Machine-learning estimates, not calculations

{"formula": "fcc Pd(100)/hexagonal Pm(0001)", "xc": "ML-predicted r²SCAN+rVV10", "work of separation W_sep [J m-2]": 4.35}
{"formula": "hexagonal MoN(10-10)/rhombohedral Ba2NF(10-14)", "xc": "ML-predicted r²SCAN+rVV10", "remark": "this method failed a lab check: work of separation", "work of separation W_sep [J m-2]": 1.98}
{"formula": "cubic CoSi(100)/tetragonal FePt(001)", "xc": "ML-predicted r²SCAN+rVV10", "work of separation W_sep [J m-2]": 3.97}
{"formula": "bcc Nb(110)/CdSb-type ZnAs(010)", "xc": "ML-predicted r²SCAN+rVV10", "remark": "this method failed a lab check: work of separation", "work of separation W_sep [J m-2]": 2.53}
{"formula": "hexagonal WN(0001)/monoclinic Pd5B2(100)", "xc": "ML-predicted r²SCAN+rVV10", "work of separation W_sep [J m-2]": 4.78}
{"formula": "tetragonal ZnSnP2(110)/orthorhombic Sr2Nb2O7(010)", "xc": "ML-predicted r²SCAN+rVV10", "work of separation W_sep [J m-2]": 0.81}
{"formula": "cubic LaZn(110)/cubic AuZn(110)", "xc": "ML-predicted r²SCAN+rVV10", "work of separation W_sep [J m-2]": 2.41}
{"formula": "MAX-phase Zr2InN(0001)/tetragonal V8N(100)", "xc": "ML-predicted r²SCAN+rVV10", "work of separation W_sep [J m-2]": 4.48}
{"formula": "Td-WTe2(001)/rhombohedral CdCl2(0001)", "xc": "ML-predicted r²SCAN+rVV10", "remark": "this method failed a lab check: work of separation", "work of separation W_sep [J m-2]": 0.21}
{"formula": "orthorhombic ZrSi(111)/β-WP2(010)", "xc": "ML-predicted r²SCAN+rVV10", "work of separation W_sep [J m-2]": 2.32}
{"formula": "P4132 Mo3Al2C(100) on I41/amd Mo2N(001)", "xc": "ML-predicted r²SCAN+rVV10", "work of separation W_sep [J m-2]": 4.34}
{"formula": "Pnma NiSi(111) on P6/mmm VB2(10-12)", "xc": "ML-predicted r²SCAN+rVV10", "work of separation W_sep [J m-2]": 4.38}
{"formula": "Pnma GeS(100) on I-4 ZnAl2Te4(100)", "xc": "ML-predicted r²SCAN+rVV10", "work of separation W_sep [J m-2]": 0.22}
{"formula": "bcc Ta(100)/monoclinic Ta2O5(110)", "xc": "ML-predicted r²SCAN+rVV10", "remark": "this method failed a lab check: work of separation", "work of separation W_sep [J m-2]": 2.47}
{"formula": "hexagonal Ru7B3(10-10)/L10 NbIr(101)", "xc": "ML-predicted r²SCAN+rVV10", "work of separation W_sep [J m-2]": 4.95}
{"formula": "hexagonal LiPd(0001)/rhombohedral Y2C(10-14)", "xc": "ML-predicted r²SCAN+rVV10", "work of separation W_sep [J m-2]": 2.76}
{"formula": "hcp Os(10-11)/tetragonal TiAl(001)", "xc": "ML-predicted r²SCAN+rVV10", "work of separation W_sep [J m-2]": 6.62}
{"formula": "interface between Re(0001) and BeO(10−10)", "xc": "ML-predicted r²SCAN+rVV10", "remark": "this method failed a lab check: a work of adhesion's change between two substrates", "work of separation W_sep [J m-2]": 0.89}
{"formula": "I4/mmm In(110) on Fm-3m Pt(100)", "xc": "ML-predicted r²SCAN+rVV10", "work of separation W_sep [J m-2]": 3.85}
{"formula": "CuZn(110) on Pd2Si(11−21) (Fe2P structure)", "xc": "ML-predicted r²SCAN+rVV10", "remark": "this method has passed no lab check, and failed one on pairs that react", "work of separation W_sep [J m-2]": 2.69}
{"formula": "C2/m CuAl(11-2) on Cmcm YBO3(100)", "xc": "ML-predicted r²SCAN+rVV10", "remark": "this method failed a lab check: work of separation", "work of separation W_sep [J m-2]": 1.62}
{"formula": "AlB2-type YbSi2(10-11)/hexagonal Pr(0001)", "xc": "ML-predicted r²SCAN+rVV10", "work of separation W_sep [J m-2]": 2.06}
{"formula": "Fm-3m Pd(110) on Fm-3m Ag(111)", "xc": "ML-predicted r²SCAN+rVV10", "work of separation W_sep [J m-2]": 2.71}
{"formula": "P63/mmc Co(0001) on P63/mmc WSe2(0001)", "xc": "ML-predicted r²SCAN+rVV10", "remark": "this method failed a lab check: work of separation", "work of separation W_sep [J m-2]": 0.88}